Within ML-r²SCAN+rVV10, Cu3Au(111) bonded to delafossite-structured PdCoO2(01−12) (remark: this method failed a lab check) is found to have an effective work of adhesion min(W_sep, 2γ_metal) of 1.9 J/m2.

TiN(001) bonded to scheelite-structured CaWO4(112) was studied in ML-r²SCAN+rVV10 (remark: this method failed a lab check), where its effective work of adhesion min(W_sep, 2γ_metal) equals 0.8 J/m2.

Sn(100) on TiN(110) (rock salt structure) was studied in ML-r²SCAN+rVV10 (remark: this method failed a lab check), where its effective work of adhesion min(W_sep, 2γ_metal) equals 1.2 J/m2.

Os(0001) bonded to fluorite-structured ThO2(111) was studied in ML-r²SCAN+rVV10 (remark: this method failed a lab check), where its effective work of adhesion min(W_sep, 2γ_metal) equals 1.3 J/m2.

Ba(110) bonded to calcium hexaboride-structured LaB6(111) was studied in ML-r²SCAN+rVV10 (remark: this method failed a lab check), where its effective work of adhesion min(W_sep, 2γ_metal) equals 0.8 J/m2.

Ag(111) bonded to CuAl2-structured Ta2Si(112) was studied in ML-r²SCAN+rVV10 (remark: this method failed a lab check), where its effective work of adhesion min(W_sep, 2γ_metal) equals 2.5 J/m2.

TiAl(101) on Sc2O3(110) (bixbyite structure) was studied in ML-r²SCAN+rVV10 (remark: this method failed a lab check), where its effective work of adhesion min(W_sep, 2γ_metal) equals 1.5 J/m2.

Within ML-r²SCAN+rVV10, CuZn(110) bonded to Ti-terminated 211 MAX-structured Ti2SnC(0001) (remark: this method failed a lab check) is found to have an effective work of adhesion min(W_sep, 2γ_metal) of 3.2 J/m2.

Within ML-r²SCAN+rVV10, Pt(001) on ZnWO4(010) (wolframite structure) (remark: this method failed a lab check) is found to have an effective work of adhesion min(W_sep, 2γ_metal) of 0.9 J/m2.

Within ML-r²SCAN+rVV10, Al(111) bonded to SiO2(110) (rutile type) (remark: this method failed a lab check) is found to have an effective work of adhesion min(W_sep, 2γ_metal) of 0.8 J/m2.

Within ML-r²SCAN+rVV10, Pt3Sn(111) bonded to calcite-structured MgCO3(10−14) (remark: this method failed a lab check) is found to have an effective work of adhesion min(W_sep, 2γ_metal) of 0.49 J/m2.

Within ML-r²SCAN+rVV10, Re(0001) bonded to calcium hexaboride-structured YB6(111) (remark: this method failed a lab check) is found to have an effective work of adhesion min(W_sep, 2γ_metal) of 3.1 J/m2.